# Neural-network predictions for real and hypothetical materials (not simulated directly)

Hf3V4P4 (112) surface (Immm); ML-r²SCAN; workfunction: 4.01 eV
LaAl2 (110) surface (Fd-3m); ML-r²SCAN; workfunction: 3.64 eV